Approximate values: calculated results with some random noise added.

Density functional theory with approximate HSE puts the binding energy (positive if they attract) (Fermi level at mid-gap) for a complex of a N-on-Se substitution and an O-on-Se substitution in 2H-WSe2 (P6_3/mmc) at 0.2 eV.
In the approximate r²SCAN description of Mo-vacancy-assisted migration of Mo-site Sn in bcc Mo, the vacancy formation energy is about 3.68 eV.
Our approximate HSE06+SOC estimate of the electron barrier from the first layer into the second for AlN/In0.125Al0.4375Ga0.4375N on AlN(0001) is -1.7 eV.
Note on Al-vacancy-assisted migration of Al-site Au in fcc Al: activation energy of diffusion with approximate r²SCAN is 1.3 eV.
In approximate r²SCAN, the migration barrier (in all three dimensions) associated with H migration by the interstitial mechanism in Cu2O (Pn-3m, cuprite, charge +1) is 0.01 eV.
The approximate PBE0 data give the transition level above valence band (+1/-1) for the H interstitial in wurtzite AlN (P6_3mc) as 3.52 eV.
Our approximate r²SCAN estimate of the binding energy (positive if they attract) (Ga_Sn(-1) + Ta_Sn(+1) → Ga_Sn–Ta_Sn(0)) for a complex of a Ga-on-Sn substitution and a Ta-on-Sn substitution in cassiterite (SnO2) is about 0.74 eV.
